Surrogate-model predictions for materials that may not exist (not first-principles results).

[ML-DFT-r2SCAN] Be₅Au/Ge(111): γ_int = 0.83 J m-2
[ML-r2SCAN with HSE06 band edges] monoclinic As1 Mn1 Se1 (space group P2₁/c), Se vacancy (remark: further charges may be stable): (−/0) CTL above the VBM = 0.68 eV